crystal	theory	specific interface energy γi [J/m2]
ScRh on AlGaAs2(001)	ML-r2SCAN meta-GGA	0.57
ScPd/β-Ga2O3 (100) interface	ML-r2SCAN meta-GGA	-3.83
TaPd3/ZnS (110) interface	ML-r2SCAN meta-GGA	1.15
RuGa/In2AsP (110) interface	ML-r2SCAN meta-GGA	0.70
RuO2/Si (100) interface	ML-r2SCAN meta-GGA	-4.56
Ta2Si on InGaAs2(001)	ML-r2SCAN meta-GGA	1.15
Zr2Cu/Ga2AsSb (001) interface	ML-r2SCAN meta-GGA	-0.81
LaIr2/GaP (100) interface	ML-r2SCAN meta-GGA	0.10
ScPt3 on AlGaN2(10-10)	ML-r2SCAN meta-GGA	1.29
Ni2B/ZnTe (110) interface	ML-r2SCAN meta-GGA	1.46
CuAl on F-terminated diamond(111)	ML-r2SCAN meta-GGA	-4.55
MoIr/Ga2AsP (001) interface	ML-r2SCAN meta-GGA	1.17
Zr3Cu4Si2 on Si(001), with segregated Be	ML-r2SCAN meta-GGA	0.68
Hf/AlAs (001) interface	ML-r2SCAN meta-GGA	-0.04
TaNi2Ga/InP (100) interface	ML-r2SCAN meta-GGA	0.52
Fe3Si on Cd2SeTe(001)	ML-r2SCAN meta-GGA	1.95
PtSn2/CdSe (0001) interface	ML-r2SCAN meta-GGA	0.60
Hf2Au/α-Ga2O3 (0001) interface	ML-r2SCAN meta-GGA	-4.33
TiB2 on Ga2AsSb(001)	ML-r2SCAN meta-GGA	2.28
TaC/GaN (10-10) interface	ML-r2SCAN meta-GGA	1.53
ZrRuSi/CdS (0001) interface	ML-r2SCAN meta-GGA	-0.33
Be5Au/AlGaN2 (000-1) interface	ML-r2SCAN meta-GGA	-0.80
ScCo on β-Ga2O3(100)	ML-r2SCAN meta-GGA	-3.31
NbAl3/AlGaAs2 (001) interface	ML-r2SCAN meta-GGA	1.22
FeB4/GaN (0001) interface	ML-r2SCAN meta-GGA	1.94
NbO/ZnSe (001) interface	ML-r2SCAN meta-GGA	-0.83
CaGe on diamond(111)	ML-r2SCAN meta-GGA	3.25
Ti3Cu4/N-terminated diamond (110) interface	ML-r2SCAN meta-GGA	3.95
Ta2AlC on Ga2AsP(001)	ML-r2SCAN meta-GGA	0.64
PtBi on AlN(10-10)	ML-r2SCAN meta-GGA	2.16
Au5Sn/Ge (110) interface	ML-r2SCAN meta-GGA	0.37
Ti2Pd3 on GaN(0001)	ML-r2SCAN meta-GGA	0.69